README: all listed values are machine-learned estimates of what the stated method would give and should not be cited as calculations or measurements. Some random noise has been added.

What does surrogate HSE06 give for the binding energy (positive if they attract) (between neutral defects) of Cu on Si's site next to interstitial W in zinc-blende SiGe (F-43m, an ordered alloy)? 2.3 eV.
If you need the binding energy E_b (neutral defects, > 0 is attractive) for an interstitial aluminum atom next to an interstitial iron atom in GaP, surrogate HSE06 gives 1.73 eV.
What does surrogate r²SCAN give for the interface segregation energy (lowest-energy interface site minus semiconductor bulk site) of carbon at a site normally held by Si at the interface between TiCu₂Al (relaxed from COD 1541231) and Si (111) (remark: an idealized interface)? -1.0 eV.
Entry for CuAu (101) bonded to Co2Si-type Ni₂Si (210) with 6.4 atoms/nm² of boron in between (remark: not checked against measurements): surrogate r²SCAN interfacial work of separation = about 2.31 J/m^2.
Next is a defect pair of a substitutional Mn impurity and a substitutional Cr impurity in Ge, where surrogate HSE06 puts the pairing energy (neutral pair from neutral constituents, positive if bound) at about 2.0 eV.
The binding energy (positive if they attract) (between neutral defects) that surrogate HSE06 assigns to the O_Si–Ga_Si complex in zinc-blende SiGe (ordered alloy) is 1.6 eV.
In the surrogate HSE06 description of substitutional yttrium next to substitutional hydrogen in diamond-cubic germanium, the binding energy Eb (energy released on pairing) for neutral defects is 2.6 eV.
The surrogate r²SCAN+rVV10 work of separation (relaxed separated slabs minus the joined interface, per unit area, with the impurity on its preferred side) for Rh (001) bonded to zircon-type ScPO₄ (100) with 7.0 nitrogen atoms per square nanometre in between (remark: this method failed a lab check: a work of adhesion's change between two substrates) is about 0.89 J/m^2.
According to surrogate HSE06, the complex binding energy (energy released on pairing) for neutral defects for Ag_{Ge}-Mg_{Ge} in zinc-blende Si₀.₅Ge₀.₅ (long-range-ordered alloy) equals 0.36 eV.
According to surrogate HSE06, the pair binding energy (neutral pair from neutral constituents, positive if bound) for a defect pair of a cobalt dopant on an indium site and a copper dopant on an indium site (CoIn–CuIn) in CuAu-I ordered In0.5Ga0.5As (P-4m2, no. 115, chemically ordered alloy) equals -0.2 eV.
Surrogate HSE06 predicts the pairing energy (isolated defects minus complex) for neutral defects for Sr on C's site next to interstitial O in C (Fd-3m) to be 2.7 eV.
Question: For an interface between Pt₂Ge and Si (100) containing one hydrogen atom in an interstitial position (remark: an idealized interface), what is the bulk-to-interface transfer energy (dopant energy at the best interface site minus that in the semiconductor) in surrogate r²SCAN? Answer: -1.5 eV.
For S on O's site next to interstitial Li in cubic Y2O3 (Ia-3), we find the surrogate HSE06 association energy (energy cost of separating the pair) for neutral pair from neutral constituents to be 0.3 eV.
What does surrogate HSE06 give for the pair binding energy for neutral pair from neutral constituents (positive = bound) of substitutional chromium on the silicon site neighboring an interstitial boron atom in zinc-blende GeSi (an ordered alloy)? 2.82 eV.
For reference, the surrogate r²SCAN relaxed work of adhesion for a film of Ru (0001) on fluorite-type CdF₂ (111) with 8.0 atoms/nm² of aluminum at the interface (remark: not checked against measurements) is 1.4 J/m^2.
